Task: estimate the ML-r2SCAN result for Ca2La3Ti3HgO19 (P21/c).
Answer: shear modulus G 39.2 GPa

Task: estimate the ML-r2SCAN result for the Zn2Rh5GeB2 (1 0 0) surface (P4/mbm, No. 127).
Answer: γ_surf 1.84 J/m^2

Task: estimate the ML-r2SCAN result for iron diboride (R-3c, No. 167).
Answer: orientation-averaged linear expansion coefficient α(300 K) 6.1 ppm/K

Q: What does ML-HSE06 + SOC give for the junction between InP and In0.1875Al0.8125As0.4375Sb0.5625 grown on GaSb(001) (remark: this method failed a lab check)?
A: The valence-band offset (InP minus In0.1875Al0.8125As0.4375Sb0.5625) is -0.33 eV.